{"formula": "TaTiFeO₆", "sg": "No. 46", "xc": "ML-HSE06 hybrid DFT", "high-frequency relative permittivity": 5.43}
{"formula": "CaCo₂H₃P₃O₉", "sg": "No. 8", "xc": "ML-r²SCAN+U and HSE06", "high-frequency relative permittivity": 2.80}
{"formula": "RhLiSiO₄", "sg": "No. 74", "xc": "ML-r2SCAN meta-GGA", "electronic part of the relative permittivity at the r²SCAN level": 4.50}
{"formula": "PbTl₂GeS₄", "sg": "No. 14", "xc": "ML-r²SCAN and r²SCAN+rVV10", "high-frequency relative permittivity": 7.31}